Compound, Symmetry, Method, Formation energy from the elements [eV/atom]
Li2CuNiO4, "Ccc2, orthorhombic", ML-r²SCAN+U, -1.35